Ca3TeO6 [P21/c], (10-1) surface, from the bulk band edges
functional: ML-HSE06
VBM depth below vacuum: 7.42 eV

(113)-oriented NaFeS2 surface [P-4m2], from the bulk band edges
functional: ML-r²SCAN+rVV10
VBM depth below vacuum: 5.57 eV